Approximate values: calculated results with some random noise added.

The approximate HSE06 + SOC functional places the conduction-band edge of Cd0.5625Mg0.4375S above that of CdS0.9375Se0.0625 for the CdSSe (Se content 6.25%)–CdMgS (Cd content 56.25%) heterointerface, pseudomorphic on CdS0.9375Se0.0625(001) at about 0.6 eV.
The approximate dielectric-dependent hybrid + SOC result for the conduction-band edge of PbSnO3 above that of SrZrO3 of the SrZrO3–PbSnO3 heterointerface, pseudomorphic on PbSnO3(001) (remark: this method failed a lab check: barrier for electrons) is about -1.81 eV.
We report the approximate HSE06 + SOC conduction-band edge of AlAs0.5625Sb0.4375 above that of In0.375Al0.625As for the InAlAs (In content 37.5%)–AlAsSb (Sb content 43.75%) heterointerface, pseudomorphic on InP(001) as about -0.02 eV.
The approximate HSE06 + SOC result for the conduction-band edge of Ge above that of Si0.4375Ge0.5625 of the SiGe (Ge content 56.25%)–Ge heterointerface, pseudomorphic on Si0.375Ge0.625(110) is about 0.07 eV.
With exchange and correlation described by approximate dielectric-dependent hybrid + SOC, the conduction-band edge of La0.5Y0.5Al0.5Sc0.5O3 above that of LaAl0.5Sc0.5O3 for LaAl0.5Sc0.5O3/La0.5Y0.5Al0.5Sc0.5O3 on La0.5Y0.5Al0.5Sc0.5O3(001) (remark: this method failed a lab check: barrier for electrons) is 0.3 eV.
Property: conduction-band edge of ZnS0.4375Te0.5625 above that of In0.75Al0.25P; system: In0.75Al0.25P/ZnS0.4375Te0.5625 on InP(110) (remark: this method failed a lab check: barrier for electrons); approximate HSE06 + SOC value: 0.2 eV.
Approximate HSE06 + SOC | AlAs0.1875Sb0.8125/In0.6875Ga0.3125As0.375Sb0.625 on GaSb(001) | conduction-band edge of In0.6875Ga0.3125As0.375Sb0.625 above that of AlAs0.1875Sb0.8125 | -0.8 eV
With exchange and correlation described by approximate dielectric-dependent hybrid + SOC, the conduction-band edge of LaLuO3 above that of Ba0.5Pb0.5Zr0.5Sn0.5O3 for the Ba0.5Pb0.5Zr0.5Sn0.5O3–LaLuO3 heterointerface, pseudomorphic on Ba0.5Pb0.5Zr0.5Sn0.5O3(001) (remark: this method failed a lab check: barrier for electrons) is 2.3 eV.
The approximate HSE06 + SOC functional places the conduction-band edge of Cd0.125Mg0.875S0.9375Se0.0625 above that of Zn0.8125Cd0.1875S0.875Te0.125 for Zn0.8125Cd0.1875S0.875Te0.125/Cd0.125Mg0.875S0.9375Se0.0625 on GaAs(001) at 0.45 eV.
The approximate HSE06 + SOC conduction-band edge of Cd0.75Mg0.25S above that of Zn0.4375Cd0.5625Se for the ZnCdSe (Zn content 43.75%)–CdMgS (Cd content 75%) heterointerface, pseudomorphic on InP(001) is 0.05 eV.
Approximate HSE06 + SOC puts the conduction-band edge of In0.0625Ga0.9375N above that of In0.1875Al0.375Ga0.4375N for the In0.1875Al0.375Ga0.4375N–InGaN (In content 6.25%) heterointerface, pseudomorphic on GaN(0001) at -0.09 eV.
